Properties predicted by machine learning (not first-principles results):

At the ML-r²SCAN+U level, Rb₂Sc₃V₆AgO₂₁ in C2/m, monoclinic shows a vibrational free energy (1000 K) of -240 meV/atom. According to ML-r²SCAN, Sc₂MnS₄ in I23, cubic has a vibrational free energy (1000 K) of -328 meV/atom. According to ML-r²SCAN+rVV10, Ag2BeSiTe3Se in Cm has a vibrational free energy (1000 K) of -447 meV/atom. According to ML-r²SCAN, Ca₂Cu₆NiW in P3̄1m, trigonal has a vibrational free energy (1000 K) of -412 meV/atom. At the ML-r²SCAN+rVV10 level, YZrScSe5 in P3 shows a vibrational free energy (1000 K) of -427 meV/atom. At the ML-r²SCAN level, Tm2CdO2Cl4 in P-4m2 shows a vibrational free energy (1000 K) of -363 meV/atom. According to ML-r²SCAN+rVV10, BaCu in Fmmm, orthorhombic has a vibrational free energy (1000 K) of -567 meV/atom. At the ML-r²SCAN level, Sn₆Ge₁₆IrTaO₄₈ in P1, triclinic shows a vibrational free energy (1000 K) of -194 meV/atom.